Approximate values from a learned model for materials that may not exist (not simulated directly)

ReBr4 [C2/m], at 300 K
functional: ML-r²SCAN+rVV10
lattice thermal conductivity without isotope scattering: 1.56 W/m·K

amorphous Hf80Y20 oxide
functional: ML-r²SCAN+rVV10
remark: a learned potential made the glass
energy of formation ΔE_f: -3.77 eV/atom

Ca2Ag2Sb3P4O20 [P21/c]
functional: ML-r2SCAN
predicted band gap: 0.00 eV

beta-Ca, Ir in dilute solid solution
functional: ML-r2SCAN
impurity solution energy relative to its pure element: -0.16 eV

InP(001) covered by MgIn
functional: ML-r2SCAN
specific interfacial energy: 0.21 J/m^2

Mn2Co4Y [Immm]
functional: ML-r2SCAN
predicted band gap: 0.00 eV

Ca3Ta4O12F2 [R-3m], (0001) surface plane
functional: ML-r²SCAN+rVV10
surface energy γ: 1.03 J/m^2

Zr3CP [Cmcm]
functional: ML-r2SCAN
remark: without LO-TO splitting
ω_max(Γ): 566 cm^-1

ZnPt on amorphous HfO2
functional: ML-r2SCAN
remark: a learned potential made the glass; this method failed a lab check
WF_eff: 4.29 eV

amorphous Ga0.8Sc0.2O1.5 on GaSb
functional: ML-r²SCAN with hybrid band edges
remark: a learned potential made the glass; this method failed a lab check
ΔE_c (insulator relative to the semiconductor): 0.53 eV

3C-SiC(001) covered by LaZn5
functional: ML-r²SCAN with HSE06 band edges
remark: this method failed a lab check
electron barrier height: 0.46 eV

S solute in Ru at 750 K
functional: ML-r2SCAN
free energy of solute segregation to grain boundaries: -1.64 eV